ML-DFT-r2SCAN gives Fe2Mo2Cu5 [C2/m] an atomic volume of 12.5 Å³/atom.
ML-DFT-r2SCAN predicts that Mg2Ta3B3Bi7 [P4/nmm, tetragonal] has an atomic volume of 23.5 Å³/atom.
ML-DFT-r2SCAN predicts that Y2Pd3CuSi2 [P3m1] has an atomic volume of 17.7 Å³/atom.
ML-DFT-r2SCAN predicts that Ti10In7N6 [P63/mmc, hexagonal] has an atomic volume of 14.7 Å³/atom.
ML-r2SCAN+rVV10 predicts that Ba3CaZr12In8Bi16 [P1, triclinic] has an atomic volume of 28.0 Å³/atom.
ML-r2SCAN+U predicts that Sn3MoF9 [Cc, monoclinic] has an atomic volume of 17.9 Å³/atom.
ML-DFT-r2SCAN predicts that La2Pt6Sb [C2/m, monoclinic] has an atomic volume of 20.1 Å³/atom.
ML-DFT-r2SCAN gives Ru3YZn8 [P3m1] an atomic volume of 14.4 Å³/atom.
ML-DFT-r2SCAN predicts that Sc3Ni2PdSn3 [P-62m, hexagonal] has an atomic volume of 18.3 Å³/atom.
ML-r2SCAN+rVV10 gives ZrNb2Pd2Se7 [R-3m, rhombohedral] an atomic volume of 21.8 Å³/atom.
ML-r2SCAN+rVV10 gives Pt2SnSb [P-6m2, hexagonal] an atomic volume of 20.3 Å³/atom.
ML-DFT-r2SCAN predicts that Mg2Pd3Al5 [Cmc21, orthorhombic] has an atomic volume of 16.5 Å³/atom.
ML-DFT-r2SCAN predicts that Ti3In2As2N [C2, monoclinic] has an atomic volume of 18.1 Å³/atom.
ML-DFT-r2SCAN predicts that TeRu16W8Se7 [R-3m] has an atomic volume of 17.6 Å³/atom.
ML-DFT-r2SCAN predicts that TlCd2HfO5 [P3m1, trigonal] has an atomic volume of 14.7 Å³/atom.
ML-DFT-r2SCAN predicts that Cu5Si2B2O11 [C2/m, monoclinic] has an atomic volume of 11.0 Å³/atom.